Learned estimates of DFT results:

Formula, Symmetry, Theory, Effective mass of holes [m0]
Si8H16Cl3N4Se2As, P-1, ML-r2SCAN+rVV10, 6